Throughout this document, values are a machine-learned model's estimates of what the named functional would produce, not calculations or measurements. Some random noise has been added.

With exchange and correlation described by estimated r2SCAN, the segregation energy per dopant atom for interstitial O at the plane of contact between Ca5Ge3 (relaxed from COD 1525750) and SiGe(001) (remark: an idealized interface) is about -2.1 eV.
This section concerns a single N interstitial and interstitial Hf in adjacent positions in the Ge (Fd-3m) lattice (remark: all defects neutral), whose pairwise binding energy in estimated HSE06 is 2.4 eV.
Q: What is the estimated HSE06 defect-defect binding energy for Si substituting for O adjacent to N occupying one O site in bixbyite Sc2O3 (remark: all defects neutral)? A: about 1.2 eV.
What does estimated HSE06 give for the pairing energy (isolated neutral defects minus neutral pair, positive if bound) of the 1NN complex of Ca on the Ge sublattice with the Pt_Si substitutional defect in SiGe? about 1.8 eV.
Note on Se at a site normally held by Si at the interface of Ca5Ge3 on Si(001) (remark: an idealized interface): segregation energy (energy change on moving the dopant from inside the semiconductor to its most stable interface site) with estimated r2SCAN is -2.84 eV.
Within estimated r2SCAN, the segregation energy per atom (most stable interface position minus a position inside the semiconductor) for a substitutional Sn atom at the interface between GdSi2 and Si(001) (remark: an idealized interface) comes to -0.5 eV.
Estimated HSE06 | interstitial Ni in the first coordination shell of one Se atom in place of a host O atom in TiO2 (P42/mnm) | pair stabilization energy (energy saved by combining two neutral defects into a neutral complex) | 0.48 eV
Going by estimated HSE06, the complex binding energy (sum of the two neutral formation energies minus that of the neutral pair) for one Ca atom in place of a host Si atom and the Ag_Si substitutional defect on neighbouring sites in SiGe, ordered as zinc blende (the real alloy is random) should be 1.1 eV.
If you need the neutral complex binding energy for one S atom in an interstitial position and a substitutional Ca atom in adjacent positions in the Si (Fd-3m) lattice, estimated HSE06 gives 2.7 eV.
Within the estimated HSE06 approximation, the pairing energy (isolated neutral defects minus neutral pair, positive if bound) for the first-neighbour pair formed by substitutional O on the Te site and interstitial Cu in zinc-blende CdTe takes the value about 0.4 eV.
With exchange and correlation described by estimated HSE06, the incremental binding energy (separate cluster and interstitial minus the combined complex, all neutral) for a single vanadium interstitial held at a vacancy decorated with two Sn on adjacent substitutional sites in germanium is 2.44 eV.
